Compound; Symmetry; Method; Remark; Result
Dy3CuSiS7; P6_3, #173; ML-DFT-r2SCAN; without LO-TO splitting; maximum zone-center phonon frequency (no LO-TO splitting) 557 cm⁻¹
amorphous Al67B19Si14 oxynitride with 41% N; -; ML-r2SCAN+rVV10; a learned potential made the glass; per-atom formation energy -2.2 eV per atom